Approximate values: calculated results with some random noise added.

With the approximate r²SCAN+rVV10 with HSE06 band edges functional, the conduction band step from ZrNCl to MgAl$_{2}$S$_{4}$ for MgAl$_{2}$S$_{4}$/ZrNCl bilayer works out to 1.71 eV.
The approximate r2SCAN meta-GGA binding energy of the complex for (Ti$_{Hf}$-O$_{i}$)$^{2+}$ formed from Ti$_{Hf}^{0}$ + O$_{i}^{2+}$ (positive means attraction) for Ti on Hf's site next to interstitial O in HfO2 (Pca21) (remark: the host may rearrange around O_i(+2)) is about 0.57 eV.
What does approximate PBE0 give for the binding energy of the complex for (Zr$_{Al}$-H$_{i}$)$^{0}$ formed from Zr$_{Al}^{1+}$ + H$_{i}^{1-}$ (positive means attraction) of the H$_{i}$–Zr$_{Al}$ complex in corundum (aluminum oxide)? about 1.9 eV.
With approximate r²SCAN with HSE06 band edges, the p-type barrier height for the ZnO (000$\bar{1}$)–Rh$_{2}$Ge interface (remark: this method failed its lab check) is 2.39 eV.
With the approximate r²SCAN with HSE06 band edges functional, the n-type barrier height for the InGaP$_{2}$ (001)–Sc$_{3}$RuC$_{4}$ interface (remark: this method failed its lab check) works out to about 0.5 eV.
Next is the AlP/Al$_{x}$Ga$_{1-x}$P (x = 0.6875) heterojunction on GaAs(001), where approximate HSE06 + spin-orbit coupling puts the valence band step from Al$_{0.6875}$Ga$_{0.3125}$P to AlP at about -0.33 eV.
What does approximate HSE06 hybrid DFT give for the metastable E$_{CBM}$ - E(4+/3+) of the Sc$_{Zr}$–Cl$_{O}$ complex in m-zirconium dioxide (remark: the host may rearrange around Cl_O–Sc_Zr(+4))? about 4.12 eV.
We report the approximate HSE06 + spin-orbit coupling conduction band step from Hg$_{0.25}$Mg$_{0.75}$Te to InSb for the Hg$_{x}$Mg$_{1-x}$Te (x = 0.25)/InSb heterojunction on Hg$_{0.25}$Mg$_{0.75}$Te(110) (remark: this method failed a lab check: barrier for electrons) as -0.4 eV.
Result for the CaSnO$_{3}$/KTaO$_{3}$ heterojunction on KTa$_{0.75}$Nb$_{0.25}$O$_{3}$(001), approximate dielectric-dependent hybrid + spin-orbit coupling level, valence band step from KTaO$_{3}$ to CaSnO$_{3}$: -0.5 eV.
For the H$_{i}$–V$_{O}$ complex in anatase titanium dioxide (I4$_{1}$/amd) (remark: the atom fills the vacancy), the E(3+/1+) - E$_{VBM}$ at the approximate HSE06 hybrid DFT level of theory is about 3.35 eV.
Applied to a Σ13(134) Rh grain boundary with S at interstitial site 3, approximate r²SCAN (Ansatz, on a learned potential's structure, mesh ang: 44) gives the segregation energy per defect as -2.74 eV.
Approximate r2SCAN meta-GGA bulk-to-interface segregation energy ΔE$_{seg}$ (Si$_{0.25}$Ge$_{0.75}$ bulk reference) for C in place of Ge or Si at the interface of Ge on Si0.25Ge0.75(001) (1.59×10¹⁴ per cm²) (remark: the alloy is an ordered stand-in): about 0.0 eV.
If you need the binding energy of the complex for neutral defects (positive means attraction) for Ge on Al's site next to Zn on Al's site in wurtzite AlN (P63mc), approximate HSE06 hybrid DFT gives about 4.94 eV.
Result for the N$_{O}$–Ca$_{Y}$ complex in cubic yttria, approximate HSE06 hybrid DFT level, binding energy of the complex for neutral defects (positive means attraction): about 1.00 eV.
System: migration of the Sn$_{Si}$–V$_{Si}$ pair in silicon carbide (SiC) (P6$_{3}$mc, 4H, doubly negative, unpaired electrons: 2); functional: approximate r2SCAN meta-GGA; upper-bound migration barrier for 3D percolation: 4.21 eV.
